ML-r2SCAN meta-GGA predicts that a (110)-oriented tetragonal RhSrAs surface [I4$_{1}$md] has a work function φ of 3.37 eV.

ML-r2SCAN meta-GGA gives a (11$\bar{2}$0)-oriented hexagonal FeNb$_{3}$AuHo surface [P6$_{3}$mc] a work function φ of 3.72 eV.